Machine-learning estimates, not calculations

Cmcm FeAl6(111) on P42/mnm MoO2(001) by ML-estimated r²SCAN+rVV10 → work of separation 2.34 J/m²
Ta2N(10-10) [P-31m]/Pb(110) [Fm-3m] interface by ML-estimated r²SCAN+rVV10 → work of separation 2.14 J/m²